# Approximate values from a learned model for real and hypothetical materials (not simulated directly)

| Compound | Space group | System | Method | Remark | (+/0) donor level above the valence band [eV] |
|---|---|---|---|---|---|
| orthorhombic SO3 | #62 | interstitial S (S_i) | ML-HSE06 hybrid DFT | further charges may be stable | 3.14 |
| hexagonal ScInO3 | #185 | Sc on the In site (Sc_In) | ML-r2SCAN with HSE06 band edges | further charges may be stable | 0.60 |
| monoclinic TmBO3 | #15 | Tm on the O site (Tm_O) | ML-r2SCAN+rVV10 with HSE06 band edges | further charges may be stable; 4f levels left out | 4.91 |
| In3YO6 | Ia-3 | interstitial O | ML-r2SCAN with HSE06 band edges | further charges may be stable | 0.82 |